# Surrogate-model predictions

Formula & Space group & Functional & G-modulus [GPa] \\
\hline
C$_{20}$H$_{17}$F$_{5}$Ti$_{2}$O$_{2}$ & P2$_{1}$/c, no. 14 & ML-r2SCAN+rVV10 & 6.7 \\